Calculated results with some random noise added

Formula & System & Method & Defect-pair binding energy for As_Si(+1) + Pt_Si(-1) → As_Si–Pt_Si(0) [eV] \\
\hline
Si-I & complex of arsenic substituting for silicon and a Pt_Si substitution & approximate HSE06 & 0.09 \\